ML estimates for possibly hypothetical materials (not simulated directly).

Crystal	Space group	Case	Theory	Remark	Result
scandium niobate (ScNbO4)	P2/c, monoclinic	Ba on the Sc site (Ba_Sc)	an ML model of the study of a defect (r2SCAN, against HSE06's band edges)	further charges may be stable	ΔEf of the defect at midgap under optimal growth conditions for its formation 3.15 eV
SnTi7	Fm-3m, cubic	-	ML-r2SCAN meta-GGA	-	bulk modulus 111 GPa
CsNa3Li12Si4O16 (001)	I4/m, tetragonal	-	ML-r2SCAN meta-GGA	-	ionization energy 4.76 eV
a-SiMgBOxNy (Si:Mg:B = 58:25:17, O:N = 59:41)	-	-	ML-r2SCAN with HSE06's shift	a learned potential made the glass; this method failed a lab check	estimated optical band gap (Tauc) 5.26 eV
Cs2Cu2ThS4	C2/m	S vacancy, in the growth that favours it most	ML-r2SCAN with HSE06 band edges	further charges may be stable	defect formation enthalpy with the Fermi energy at midgap 2.33 eV
Y9Ta4Te18	I4/mmm, tetragonal	-	ML-r2SCAN+rVV10	-	E_form -1.20 eV/atom
Li2MnI4	I-42m	-	ML-r2SCAN+U+rVV10	-	electron effective mass 4.4 mₑ
Pt(001) bonded to rock salt-type LiCl(110)	-	-	ML-r2SCAN+rVV10 with HSE06 band edges	-	n-type Schottky barrier height 4.41 eV
RbBiBe2F8	C2221, orthorhombic	-	ML-r2SCAN meta-GGA	without LO-TO splitting	ω_max(Γ) 887 1/cm
cubic LaH2(110) on top of cubic Si(111), lattice match 2	-	-	ML-r2SCAN+rVV10 with HSE06 band edges	this method failed a lab check	n-type Schottky barrier height 0.35 eV
Pt(111) bonded to tugarinovite-type MoO2(100)	-	-	ML-r2SCAN+rVV10	this method failed a lab check	work of interfacial separation per unit area 1.72 J m-2
BeGa4SbAs3S (010)	Cm, monoclinic	-	ML-RPBE	-	adsorption energy of atomic nitrogen at the GGA-RPBE level 1.20 eV